Approximate values from a learned model for known or invented materials (not simulated directly).

ML-r2SCAN meta-GGA run on amorphous Zr56Ti32La12 oxide (remark: a learned potential made the glass) finished: zero-frequency dielectric constant = 25.2
ML-r2SCAN meta-GGA run on non-crystalline Ti0.54Zr0.4Al0.06O1.97 (remark: a learned potential made the glass) finished: zero-frequency dielectric constant = 25.8